Machine-learning estimates, not calculations

Within ML-estimated r2SCAN+rVV10, Fe(110) [Im-3m] on ZnCN2(110) [I-42d] (remark: this method failed a lab check: work of separation) is found to have a W_sep of 1.2 J m⁻².
Within ML-estimated r2SCAN+rVV10, NiAs(10-11) [P6_3/mmc] on HfSe3(101) [P2_1/m] (remark: this method failed a lab check: work of separation) is found to have a W_sep of 1.2 J m⁻².
YPt2(110) [Fd-3m] on MoO2(10-1) [P2_1/c] was studied in ML-estimated r2SCAN+rVV10, where its W_sep equals 2.8 J m⁻².
YAg(100) [Pm-3m] on Ca2Nb2O7(110) [Fd-3m] was studied in ML-estimated r2SCAN+rVV10 (remark: this method failed a lab check: work of separation), where its W_sep equals 1.6 J m⁻².
Within ML-estimated r2SCAN+rVV10, Rh2P(111) [Fm-3m] on GaP(110) [F-43m] (remark: this method failed a lab check: work of separation) is found to have a W_sep of 1.6 J m⁻².
Within ML-estimated r2SCAN+rVV10, Pm-3m TmAu(100) on C2/c BiVO4(010) (remark: this method failed a lab check: work of separation) is found to have a W_sep of 2.9 J m⁻².
Within ML-estimated r2SCAN+rVV10, Pd(001) on Ti-ended Ti2SnC(0001) (211 MAX structure) (remark: this method has passed no lab check, and failed one on pairs that react) is found to have a W_sep of 5.6 J m⁻².
R-3m HgIn(01-12) on Pnma Cd2GeAs4(001) was studied in ML-estimated r2SCAN+rVV10 (remark: this method failed a lab check: work of separation), where its W_sep equals 0.7 J m⁻².
Within ML-estimated r2SCAN+rVV10, Rb2Se(110) [Fm-3m] on CuInS2(110) [I-42d] is found to have a W_sep of 0.8 J m⁻².
MgAu(100) [Pm-3m] on Pd(111) [Fm-3m] was studied in ML-estimated r2SCAN+rVV10, where its W_sep equals 3.5 J m⁻².
Within ML-estimated r2SCAN+rVV10, PbSe(111) [Fm-3m] on LaOS(110) [Cmce] is found to have a W_sep of 0.9 J m⁻².
TiIr3(100) [Pm-3m] on RbCl(100) [Fm-3m] was studied in ML-estimated r2SCAN+rVV10 (remark: this method failed a lab check: work of separation), where its W_sep equals 0.5 J m⁻².
4H SiC(11-20) on P4/mbm RbAlF4(001) was studied in ML-estimated r2SCAN+rVV10, where its W_sep equals 0.2 J m⁻².
Within ML-estimated r2SCAN+rVV10, Cr(100) [Im-3m] on Ta4N5(001) [I4/m] is found to have a W_sep of 4 J m⁻².
TiAl(110) [P4/mmm] on MgPd(100) [Pm-3m] was studied in ML-estimated r2SCAN+rVV10, where its W_sep equals 3.5 J m⁻².
Within ML-estimated r2SCAN+rVV10, SrAg5(11-21) [P6/mmm] on BiGaO3(010) [Pcca] (remark: this method failed a lab check: work of separation) is found to have a W_sep of 1.1 J m⁻².
Within ML-estimated r2SCAN+rVV10, C(100) [Fd-3m] on TlInTe2(110) [I4/mcm] is found to have a W_sep of 1.7 J m⁻².
Within ML-estimated r2SCAN+rVV10, PdGe(011) [Pnma] on Ta2GaC(0001) [P6_3/mmc] is found to have a W_sep of 3.5 J m⁻².
YB2(10-11) [P6/mmm] on Nb4N5(001) [I4/m] was studied in ML-estimated r2SCAN+rVV10, where its W_sep equals 2.5 J m⁻².
Within ML-estimated r2SCAN+rVV10, Pmmn Cu3Sn(001) on C2/m Al2O3(100) (remark: this method failed a lab check: work of separation) is found to have a W_sep of 0.4 J m⁻².
Within ML-estimated r2SCAN+rVV10, Rb2PtCl6(100) [Fm-3m] on Ba2ZrO4(001) [I4/mmm] is found to have a W_sep of 0.2 J m⁻².
Within ML-estimated r2SCAN+rVV10, Ir(110) [Fm-3m] on Nb5Te4(100) [I4/m] is found to have a W_sep of 1.9 J m⁻².
Within ML-estimated r2SCAN+rVV10, P42/mnm MoO2(001) on P63/mmc VP(10-10) is found to have a W_sep of 1.2 J m⁻².
Within ML-estimated r2SCAN+rVV10, Sc5Ge3(0001) [P6_3/mcm] on PdTe2(0001) [P-3m1] is found to have a W_sep of 2.3 J m⁻².